# Machine-learning estimates for materials that may not exist

ML-r2SCAN+rVV10 with HSE06 band edges run on AlF3(10-14) (R-3c)/AlGaAs2(100) (P-4m2) [zincblende (110)] interface, coincidence cell 3 finished: valence-band offset (AlF3 minus AlGaAs2) = -7.14 eV